Estimated by a model fitted to DFT

ML-predicted r2SCAN+rVV10 run on Ce(111) deposited on FeB-structured ZrSi(111) (remark: this method has passed no lab check, and failed one on pairs that react) finished: work of separation = 2.61 J/m²
ML-predicted r2SCAN+rVV10 run on Cd(0001) deposited on orthorhombic perovskite-structured SrHfO3(001) (remark: this method failed a lab check: a work of adhesion's change between two substrates) finished: work of separation = 0.66 J/m²
ML-predicted r2SCAN+rVV10 run on β-WP2(010)/tetragonal ZnF2(100) junction (remark: this method failed a lab check: work of separation) finished: work of separation = 0.3 J/m²
ML-predicted r2SCAN+rVV10 run on Fm-3m Al(100) on Fm-3m InTe(100) finished: work of separation = 0.81 J/m²
ML-predicted r2SCAN+rVV10 run on Fddd RuAl2(101) on R-3c Cr2O3(01-12) finished: work of separation = 2.33 J/m²
ML-predicted r2SCAN+rVV10 run on fcc Pd(100)/tetragonal Pb2ZrTiO6(110) [perovskite (100)] junction (remark: this method failed a lab check: work of separation) finished: work of separation = 1.44 J/m²
ML-predicted r2SCAN+rVV10 run on bcc Li(110)/orthorhombic Ba2ZnAs2(110) junction (remark: this method failed a lab check: work of separation) finished: work of separation = 0.8 J/m²
ML-predicted r2SCAN+rVV10 run on K(110) deposited on bixbyite-structured Sc2O3(110) (remark: this method failed a lab check: a work of adhesion's change between two substrates) finished: work of separation = 0.58 J/m²
ML-predicted r2SCAN+rVV10 run on P63/mcm Hf5Ge3(10-10) on C2/m Pt3Si(10-1) finished: work of separation = 4.89 J/m²
ML-predicted r2SCAN+rVV10 run on Os(0001) on Ta3N5(011) (pseudobrookite structure) (remark: this method failed its lab check) finished: work of separation = 2.03 J/m²
ML-predicted r2SCAN+rVV10 run on P-4m2 InGaAs2(100) [zincblende (110)] on Fd-3m Ca2Nb2O7(110) finished: work of separation = 0.48 J/m²
ML-predicted r2SCAN+rVV10 run on Pm-3m BaNbO3(110) on P4/nmm ThOS(001) (remark: this method failed a lab check: work of separation) finished: work of separation = 1.18 J/m²
ML-predicted r2SCAN+rVV10 run on Im-3m Li(110) on I4/mcm Ta5Ge3(101) finished: work of separation = 2.07 J/m²
ML-predicted r2SCAN+rVV10 run on cubic CoSi(111)/fcc Al(111) junction finished: work of separation = 3.58 J/m²
ML-predicted r2SCAN+rVV10 run on Ni(111) deposited on X1 oxyorthosilicate-structured La2SiO5(−101) (remark: this method failed a lab check: a work of adhesion's change between two substrates) finished: work of separation = 1.24 J/m²
ML-predicted r2SCAN+rVV10 run on rhombohedral Bi3Se4(0001)/orthorhombic Ni3B(010) junction finished: work of separation = 2.31 J/m²
ML-predicted r2SCAN+rVV10 run on orthorhombic ZrSi(001)/fcc Pt(100) junction finished: work of separation = 5.15 J/m²
ML-predicted r2SCAN+rVV10 run on cubic LaCd(110)/cubic LiZn(111) junction finished: work of separation = 1.37 J/m²
ML-predicted r2SCAN+rVV10 run on half-Heusler YPtSb(110)/cubic BeSe(110) junction finished: work of separation = 0.68 J/m²
ML-predicted r2SCAN+rVV10 run on MAX-phase Ti2GaN(0001)/rock-salt PaAs(100) junction finished: work of separation = 3.21 J/m²
ML-predicted r2SCAN+rVV10 run on hexagonal AuSn(10-10)/orthorhombic Cr3C2(101) junction finished: work of separation = 2.35 J/m²
ML-predicted r2SCAN+rVV10 run on tetragonal BaSrTi2O6(100) [perovskite (110)]/perovskite NdRhO3(100) junction finished: work of separation = 2.97 J/m²
ML-predicted r2SCAN+rVV10 run on orthorhombic PtSi(101)/hexagonal VP(10-10) junction finished: work of separation = 1.98 J/m²
ML-predicted r2SCAN+rVV10 run on bcc Nb(110)/monoclinic ZrTe3(001) junction finished: work of separation = 2.02 J/m²
ML-predicted r2SCAN+rVV10 run on hexagonal Dy(0001)/bcc Li(111) junction finished: work of separation = 1.35 J/m²
ML-predicted r2SCAN+rVV10 run on fluorite CaF2(111)/orthorhombic Ca3SiO(110) junction finished: work of separation = 0.64 J/m²
ML-predicted r2SCAN+rVV10 run on Cd(0001) deposited on tugarinovite-structured WO2(100) (remark: this method has passed no lab check, and failed one on pairs that react) finished: work of separation = 0.77 J/m²
ML-predicted r2SCAN+rVV10 run on Pm-3m LaMg(110) on Fm-3m Ag(100) finished: work of separation = 2.07 J/m²
ML-predicted r2SCAN+rVV10 run on K(110) deposited on CrB-structured NbB(111) (remark: this method has passed no lab check, and failed one on pairs that react) finished: work of separation = 0.98 J/m²
ML-predicted r2SCAN+rVV10 run on Fm-3m Rh2P(110) on Im-3m W(111) finished: work of separation = 4.46 J/m²
ML-predicted r2SCAN+rVV10 run on TiSi2-type RuAl2(101)/orthorhombic SrSi6N8(010) junction finished: work of separation = 2.39 J/m²
ML-predicted r2SCAN+rVV10 run on Pnma Ir2Si(010) on Pm-3m Sc3InN(100) finished: work of separation = 3.95 J/m²